Surrogate-model predictions

Formula, System, Method, Remark, Charge transition level (0/-1) below the conduction band minimum [eV]
baddeleyite-type HfO2, interstitial Co atom and W substituting for Hf side by side, estimated HSE06, shallow levels aren't counted, 1.16